Surrogate-model predictions

With ML-predicted r2SCAN+rVV10, we obtain for Im-3m W(111) on Pnma BaSi2O5(100) (remark: this method failed a lab check: work of separation) an ideal work of separation (W_sep) of 0.9 J/m2.

Calculations on the LuPd(100) (Pm-3m)/Nb3B2(100) (P4/mbm) interface with ML-predicted r2SCAN+rVV10 yield an ideal work of separation (W_sep) of 3.5 J/m2.

With ML-predicted r2SCAN+rVV10, we obtain for the PtIn2(111) (Fm-3m)/FeSn(0001) (P6/mmm) interface an ideal work of separation (W_sep) of 1.9 J/m2.

Calculations on Im-3m Li(100) on I4/mmm Sm2O2Te(102) with ML-predicted r2SCAN+rVV10 (remark: this method failed a lab check: work of separation) yield an ideal work of separation (W_sep) of 1.2 J/m2.